Machine-learning estimates, not calculations

According to ML-predicted r²SCAN+rVV10, Pm-3n V3Si(111) on Fm-3m CoSi2(111) has an ideal work of separation (W_sep) of 5.04 J m⁻². At the ML-predicted r²SCAN+rVV10 level, Pm-3n Mo3Ga(100) on Cmcm CaSO4(010) (remark: this method failed a lab check: work of separation) shows an ideal work of separation (W_sep) of 0.87 J m⁻². According to ML-predicted r²SCAN+rVV10, Cmmm Ta5B6(010) on Pnnm NiSb2(010) has an ideal work of separation (W_sep) of 1.86 J m⁻². At the ML-predicted r²SCAN+rVV10 level, tetragonal Y2BiO2(001) on top of rhombohedral RbTmO2(10-11) (remark: this method failed a lab check: work of separation) shows an ideal work of separation (W_sep) of 0.54 J m⁻².